Estimates, from a fitted model

Columns: ML-estimated thermal conductivity [W/(m K)]; ML-estimated highest phonon frequency [cm⁻¹]; ML-estimated melting temperature [kelvin]; ML-estimated coefficient of thermal expansion [10⁻⁶/K]
Nb$_{2}$SB$_{0.94}$C$_{0.06}$ [P6$_{3}$/mmc] 29 641 2352 8.0
SnK$_{2}$CsBr$_{7}$ 0.44 222 735 37.3
Tb$_{0.99}$Sc$_{0.01}$PO$_{4}$ 7.1 1050 1930 6.2
NF$_{3}$ (nitrogen(III) fluoride) 2.0 1528 76.7 40.3
NbZr$_{1.94}$Hf$_{0.06}$As 12 281 2192 8.4
Pd$_{4}$La$_{2}$O$_{7}$ 5.2 604 1781 10.0
GePbSe2 0.69 211 918 13.2
NiBiSeO 2.9 439 1123 15.7
Si$_{3}$AlAgO$_{8}$ 2.1 1213 1401 5.1
SmYAg$_{2}$F$_{8}$ 1.1 463 1118 17.5
K3InP2 1.5 285 1011 26.2
Al4Se3 2.0 404 1204 12.8
Cu$_{3}$NbS$_{3.58}$Se$_{0.42}$ 2.9 436 1385 11.4
LiY0.2Al0.8F4 4.1 663 971 15.1
PtSb3 5.4 194 1195 9.5
Si$_{3}$N$_{2.7825}$B$_{0.9275}$O$_{0.22}$ 22 1227 1702 3.2
Fe$_{5}$Ho$_{3}$O$_{12}$ 5.4 722 1897 8.1
AgTl$_{2}$IBr$_{2}$ 0.19 132 607 29.1
Yb2Er2S6B2O21 3.1 1373 1168 10.9
CoTmP 5.0 366 1865 10.8
La$_{3}$Ga$_{5}$O$_{12}$ (lanthanum gallium garnet) 4.6 769 1933 8.3
AgYO$_{2}$ 6.7 599 2044 4.8
Al$_{0.11}$SbIn$_{0.89}$ 4.8 286 830 5.6
BaAl2SiO6 [R3] 2.9 1043 1896 7.7